compound  theory  remark  result
In<sub>0.5625</sub>Al<sub>0.125</sub>Ga<sub>0.3125</sub>As/InAs<sub>1−x</sub>P<sub>x</sub> (x = 0.3125) interface (substrate: InP(001))  ML-HSE06 with spin–orbit coupling  this method failed a lab check  barrier height for electrons going from In<sub>0.5625</sub>Al<sub>0.125</sub>Ga<sub>0.3125</sub>As to InAs<sub>0.6875</sub>P<sub>0.3125</sub> -0.11 eV
Al<sub>x</sub>Ga<sub>1−x</sub>As (x = 0.1875)/AlAs<sub>1−x</sub>P<sub>x</sub> (x = 0.25) interface (substrate: GaP(110))  ML-HSE06 with spin–orbit coupling  this method failed a lab check  barrier height for electrons going from Al<sub>0.1875</sub>Ga<sub>0.8125</sub>As to AlAs<sub>0.75</sub>P<sub>0.25</sub> -0.41 eV
GaAs<sub>1−x</sub>P<sub>x</sub> (x = 0.5625)/InAs<sub>1−x</sub>Sb<sub>x</sub> (x = 0.125) interface (substrate: GaAs<sub>0.875</sub>Sb<sub>0.125</sub>(001))  ML-HSE06 with spin–orbit coupling  this method failed a lab check  barrier height for electrons going from GaAs<sub>0.4375</sub>P<sub>0.5625</sub> to InAs<sub>0.875</sub>Sb<sub>0.125</sub> -0.78 eV
Zn<sub>0.625</sub>Mg<sub>0.375</sub>S<sub>0.9375</sub>Te<sub>0.0625</sub>/MgS<sub>1−x</sub>Te<sub>x</sub> (x = 0.0625) interface (substrate: InP(001))  ML-HSE06 with spin–orbit coupling  this method failed a lab check  barrier height for electrons going from Zn<sub>0.625</sub>Mg<sub>0.375</sub>S<sub>0.9375</sub>Te<sub>0.0625</sub> to MgS<sub>0.9375</sub>Te<sub>0.0625</sub> 0.44 eV
In<sub>x</sub>Ga<sub>1−x</sub>As (x = 0.5625)/In<sub>x</sub>Al<sub>1−x</sub>As (x = 0.5625) interface (substrate: GaSb(110))  ML-HSE06 with spin–orbit coupling  this method failed a lab check  barrier height for electrons going from In<sub>0.5625</sub>Ga<sub>0.4375</sub>As to In<sub>0.5625</sub>Al<sub>0.4375</sub>As 0.46 eV
In<sub>0.25</sub>Ga<sub>0.75</sub>As<sub>0.3125</sub>Sb<sub>0.6875</sub>/In<sub>0.25</sub>Al<sub>0.75</sub>As<sub>0.4375</sub>Sb<sub>0.5625</sub> interface (substrate: InAs<sub>0.625</sub>P<sub>0.375</sub>(001))  ML-HSE06 with spin–orbit coupling  this method failed a lab check  barrier height for electrons going from In<sub>0.25</sub>Ga<sub>0.75</sub>As<sub>0.3125</sub>Sb<sub>0.6875</sub> to In<sub>0.25</sub>Al<sub>0.75</sub>As<sub>0.4375</sub>Sb<sub>0.5625</sub> 0.66 eV
Si<sub>0.75</sub>Ge<sub>0.21875</sub>Sn<sub>0.03125</sub>/GaAs<sub>1−x</sub>P<sub>x</sub> (x = 0.375) interface (substrate: Si<sub>0.03</sub>Ge<sub>0.97</sub>(001))  ML-HSE06 with spin–orbit coupling  this method failed a lab check  barrier height for electrons going from Si<sub>0.75</sub>Ge<sub>0.21875</sub>Sn<sub>0.03125</sub> to GaAs<sub>0.625</sub>P<sub>0.375</sub> 0.60 eV
MgS<sub>1−x</sub>Se<sub>x</sub> (x = 0.6875)/In<sub>x</sub>Al<sub>1−x</sub>As (x = 0.4375) interface (substrate: InP(001))  ML-HSE06 with spin–orbit coupling  this method failed a lab check  barrier height for electrons going from MgS<sub>0.3125</sub>Se<sub>0.6875</sub> to In<sub>0.4375</sub>Al<sub>0.5625</sub>As -0.37 eV